Estimated by a model fitted to DFT

ML-estimated HSE06 predicts that Cl replacing Te paired with I replacing Te in CdTe has a binding energy (positive if they attract) (Fermi level at mid-gap) of -0.13 eV.
ML-predicted HSE06 predicts that Al replacing Si paired with a Be interstitial defect in 4H-SiC has a binding energy (positive if they attract) (Fermi level at mid-gap) of 1.57 eV.